Approximate values: calculated results with some random noise added.

With exchange and correlation described by approximate DFT-HSE06, the segregation energy (from the interior of In0.25Ga0.75As) for interfacial Zn occupying Ga or In lattice sites in the In0.25Ga0.75As/GaAs(001) heterostructure (sheet concentration of 1.56×10¹⁴ atoms/cm²) is 0.1 eV.
Going by approximate DFT-r2SCAN, the segregation energy (from the interior of In0.5Ga0.5As) for interfacial S occupying As or P lattice sites in the In0.5Ga0.5As/InP(001) heterostructure (sheet concentration of 0.72×10¹⁴ atoms/cm²) should be about -0.09 eV.
Density functional theory with approximate DFT-HSE06 puts the segregation energy (from the interior of Si) for Bi substituting for Si at the interface between GaP and the Si(001) substrate (sheet concentration of 1.69×10¹⁴ atoms/cm²) at 0.07 eV.
Turning to the Si0.5Ge0.5/Si(001) heterojunction with Sb on an interfacial Ge or Si site (sheet concentration of 0.84×10¹⁴ atoms/cm²) (remark: the alloy is an ordered stand-in), the approximate DFT-r2SCAN segregation energy (from the interior of Si) amounts to 0.1 eV.
We consider B in place of Al or Ga at the interface of Al0.25Ga0.75As on GaAs(001) (1.56×10¹⁴ per cm²), for which the approximate DFT-HSE06 segregation energy (from the interior of GaAs) is -0.01 eV.
The approximate DFT-r2SCAN segregation energy (from the interior of Si0.5Ge0.5) for Te in place of Ge or Si at the interface of Si0.5Ge0.5 on Si(001) (0.84×10¹⁴ per cm²) (remark: the alloy is an ordered stand-in) is about -0.14 eV.
In approximate DFT-r2SCAN, the segregation energy (from the interior of GaN) associated with the In0.25Ga0.75N/GaN(0001) heterojunction with an interfacial H interstitial (sheet concentration of 0.95×10¹⁴ atoms/cm²) is about -0.61 eV.
The segregation energy (from the interior of In0.5Ga0.5As) for Zn in place of Ga or In at the interface of In0.5Ga0.5As on InP(001) (1.43×10¹⁴ per cm²), according to approximate DFT-HSE06, is 0.10 eV.
In the approximate DFT-r2SCAN description of the In0.25Ga0.75As/GaAs(001) heterojunction with an interfacial Se_As defect (sheet concentration of 1.56×10¹⁴ atoms/cm²), the segregation energy (from the interior of GaAs) is about -0.14 eV.
Approximate DFT-r2SCAN predicts the segregation energy (from the interior of Si0.5Ge0.5) for the Si0.5Ge0.5/Si(110) heterojunction with Be on an interfacial Ge or Si site (sheet concentration of 0.6×10¹⁴ atoms/cm²) (remark: the alloy is an ordered stand-in) to be about 0.00 eV.
Q: What is the approximate DFT-r2SCAN segregation energy (from the interior of Al0.25Ga0.75As) for Se in place of As at the interface of Al0.25Ga0.75As on GaAs(001) (0.78×10¹⁴ per cm²)? A: about -0.01 eV.
The approximate DFT-HSE06 segregation energy (from the interior of Si0.75Ge0.25) for Sn in place of Ge or Si at the interface of Si0.75Ge0.25 on Si(001) (1.69×10¹⁴ per cm²) (remark: the alloy is an ordered stand-in) is -0.04 eV.
If approximate DFT-HSE06 is used for F as an interstitial at the interface of In0.5Ga0.5As on InP(001) (1.43×10¹⁴ per cm²), the resulting segregation energy (from the interior of In0.5Ga0.5As) is -0.16 eV.
The table lists the approximate DFT-HSE06 segregation energy (from the interior of GaSb) for Mg in place of Ga at the interface of InAs on GaSb(001) (1.33×10¹⁴ per cm²) as -0.1 eV.
Within approximate DFT-HSE06, the segregation energy (from the interior of Si) for the Si0.5Ge0.5/Si(111) heterojunction with Sn on an interfacial Ge or Si site (sheet concentration of 1.95×10¹⁴ atoms/cm²) (remark: the alloy is an ordered stand-in) comes to 0.00 eV.
